Estimated by a model fitted to DFT

## monoclinic HfO2 (P21/c), complex of oxygen substituting for hafnium and an iron atom at an interstitial site
ML-HSE06 results
remark: shallow levels aren't counted
ε(0/-1) referenced to the valence band edge: 3.21 eV

## alpha-Al2O3, Sn substituting for Al as a nearest neighbour of interstitial Cr
surrogate HSE06 results
binding energy (attraction positive) for Sn_Al(0) + Cr_i(0) → Sn_Al–Cr_i(0): 1.27 eV

## β-Si3N4, Hf on Si's site next to interstitial Fe
ML-predicted HSE06 results
binding energy (positive if they attract) (Fermi level at the conduction band's bottom): 0.24 eV

## zinc-blende ZnS, Y_Zn substitution next to the Zn vacancy
ML-HSE06 results
remark: shallow levels aren't counted
E(+1/-1) − E_VBM: 0.63 eV

## Sc2O3, Hf interstitial, q = +4, bixbyite
estimated r2SCAN results
hopping barrier for long-range diffusion: 2.27 eV

## diamond cubic Si (Fd-3m), Sc on Si's site next to interstitial Si
surrogate HSE06 results
binding energy with the Fermi level at mid-gap: 1.98 eV

## α-quartz SiO2, Fe on Si's site next to Ga on Si's site
estimated HSE06 results
remark: shallow levels aren't counted
+1/0 ionization level above the VBM: 0.52 eV

## monoclinic ZrO2 (P21/c), Sn_Zr-Sn_Zr pair
estimated HSE06 results
binding energy (positive if they attract) (between neutral defects): 0.12 eV

## 4H-SiC, interstitial Cl atom paired with substitutional P on the Si site at nearest-neighbour distance
ML-predicted HSE06 results
pair binding energy for a Fermi level at the conduction band's bottom: 0.67 eV

## bulk 2H-WS2, Si_W-O_i pair
estimated HSE06 results
binding energy when E_F lies at the valence band's top: 0.8 eV

## Ge (Fd-3m), Ru migration by the interstitial mechanism, diamond-cubic, charge +1
surrogate r2SCAN results
migration barrier: 0.55 eV

## rock-salt MgO, Na-on-Mg substitution next to one Sn atom in place of a host Mg atom
ML-predicted HSE06 results
remark: shallow levels aren't counted
ε(+1/-1) − E_V: 4.94 eV

## GeO2 (P42/mnm), +3 state of interstitial As atoms, rutile
ML-predicted HSE06 results
kinetic barrier to long-range diffusion: 1.86 eV

## alpha-GaN, complex of chlorine replacing a nitrogen atom and substitutional lithium on the gallium sublattice
ML-predicted HSE06 results
binding energy (positive if they attract) (between neutral defects): 7.26 eV

## zinc-blende GaP, Li interstitial next to an extra, interstitial Ni atom
surrogate HSE06 results
complex binding energy with E_F at the valence band's top: -0.34 eV

## Hf0.5Zr0.5O2 in hafnia's polar orthorhombic form, with Hf and Zr in alternate (001) planes, nearest-neighbor pair of W replacing a Hf atom and Be at a Hf site
estimated HSE06 results
complex binding energy with E_F at the host's own trapped hole's level: 0.29 eV